Neural-network predictions for materials that may not exist (not simulated directly):

We ran ML-r2SCAN on the titanium chromium oxide Ti3CrO4 (Fm-3m) and found that its intraband plasma frequency is 3.03 eV.
We ran ML-r2SCAN on the Hf-Mn-Pd compound Hf4Mn3Pd (Pmmm) and found that its intraband plasma frequency is 3.79 eV.
We ran ML-r2SCAN on Li9Cu4As3Rh8 (P3m1) and found that its intraband plasma frequency is 4.43 eV.
When the Sc-Pt-Ga compound Sc2PtGa (P4/mmm) is calculated with ML-r2SCAN, the intraband plasma frequency is 4.70 eV.